According to ML-r2SCAN+rVV10 with HSE06 band edges, Pa-3 ZnSe2(100) on Pnma SrV2O6(100) has a valence band offset Ev(film) − Ev(substrate) of 3.70 eV. According to ML-r2SCAN+rVV10 with HSE06 band edges, P4/nmm PbBrF(001) on F-43m CuI(100), fit 2 has a valence band offset Ev(film) − Ev(substrate) of -2.54 eV.